Machine-learning estimates for real and hypothetical materials:

ML-HSE06 run on CoClO4·H2O (C2/c) finished: clamped-ion dielectric permittivity ε(∞) = 2.99
ML-r²SCAN run on Y2Ta3Ir (C2/m) finished: bulk modulus = 125 GPa